Estimated by a model fitted to DFT

β-Ga2O3, Sr on the Ga site paired with a Ta atom occupying a Ga site | ML-predicted HSE06 (remark: shallow levels aren't counted) | +1/0 ionization level above the VBM 3.8 eV
ZrSiO4 in I41/amd, migration of interstitial zinc, zircon-type, charge +2 | ML-predicted r2SCAN | energy barrier for diffusion (excluding formation) 0.08 eV